Surrogate-model predictions

{"compound": "HfO2", "space_group": "Pca21", "system": "Ag_Hf-Sc_Hf complex", "method": "ML-estimated HSE06", "binding energy (positive if they attract) (Fermi level at the conduction band's bottom) [eV]": -0.35}
{"compound": "baddeleyite (ZrO2)", "system": "1NN complex of Cu substituting for Zr with one Na atom in place of a host Zr atom", "method": "ML-HSE06", "binding energy (positive if they attract) (Cu_Zr(-2) + Na_Zr(-3) → Cu_Zr–Na_Zr(-5)) [eV]": -0.52}
{"compound": "rutile SnO2", "system": "complex of C substituting for O and a La_Sn substitution", "method": "ML-HSE06", "binding energy for E_F pinned at the valence band's top [eV]": 2.57}
{"compound": "β-Ga2O3", "system": "Re on Ga's site next to Sc on Ga's site", "method": "ML-estimated HSE06", "complex binding energy with E_F at mid-gap [eV]": 0.05}
{"compound": "4H-SiC", "space_group": "P63mc", "system": "Cl at a site normally held by C as a nearest neighbour of a single Pd atom replacing Si", "method": "ML-HSE06", "complex binding energy with E_F at mid-gap [eV]": 2.99}
{"compound": "hexagonal La2O3", "system": "V_O-Cu_i complex", "method": "ML-estimated HSE06", "binding energy (positive if they attract) (v_O(+2) + Cu_i(+2) → v_O–Cu_i(+4)) [eV]": -0.35}
{"compound": "zincite (ZnO)", "system": "nearest-neighbor pair of La replacing a Zn atom and K at a Zn site", "method": "ML-estimated HSE06", "binding energy (positive if they attract) (Fermi level at the valence band's top) [eV]": 0.07}
{"compound": "rutile TiO2", "space_group": "P42/mnm", "system": "Na on Ti's site next to Te on O's site", "method": "ML-predicted HSE06", "charge-conserving binding energy for Na_Ti(-2) + Te_O(+6) → Na_Ti–Te_O(+4) [eV]": 1.9}
{"compound": "germanium", "system": "nearest-neighbour configuration of Na at an interstitial site and F at an interstitial site", "method": "ML-estimated HSE06", "binding energy (Fermi level at mid-gap) [eV]": 0.53}
{"compound": "fluorite CaF2", "system": "substitutional Mg on the Ca site adjacent to one Li atom in an interstitial position", "method": "surrogate HSE06", "neutral binding energy [eV]": 0.84}
{"compound": "diamond", "system": "single Cl interstitial and As on the C sublattice side by side", "method": "surrogate HSE06", "fixed-charge binding energy for As_C(+1) + Cl_i(-1) → As_C–Cl_i(0) [eV]": 1.73}
{"compound": "zinc-blende GaAs", "system": "one W atom in place of a host Ga atom immediately neighbouring one La atom in place of a host Ga atom", "method": "ML-predicted HSE06", "energy gain upon La_Ga(0) + W_Ga(0) → La_Ga–W_Ga(0) [eV]": 0.17}
{"compound": "zinc-blende AlAs", "space_group": "F-43m", "system": "Ba on Al's site next to C on As's site", "method": "ML-HSE06", "complex binding energy, Ba_Al(-1) + C_As(-1) → Ba_Al–C_As(-2) [eV]": 0.02}
{"compound": "InGaZnO4", "space_group": "P2/m", "system": "I atom occupying an O site next to Na on the Ga site, an ordered alloy", "method": "estimated HSE06", "binding energy for E_F pinned at the valence band's top [eV]": 3.07}
{"compound": "α-quartz SiO2", "space_group": "P3221", "system": "P_Si-S_O complex", "method": "surrogate HSE06", "binding energy (positive if they attract) (between neutral defects) [eV]": 0.74}
{"compound": "beta-Si3N4", "space_group": "P63/m", "system": "Sn replacing a Si atom paired with Sn replacing a Si atom", "method": "estimated HSE06", "binding energy evaluated at the valence band's top [eV]": -0.18}